Machine-learning estimates, not calculations

At the estimated HSE06 level, platinum diffusing interstitially in ordered crystalline IGZO (P2/m, #10) (net charge +4) shows a migration barrier of 2 eV.

According to surrogate HSE06, carbon diffusing interstitially in orthorhombic disilicon dinitride oxide (Cmc2$_1$, #36) (doubly positive) has a migration barrier of 1.47 eV.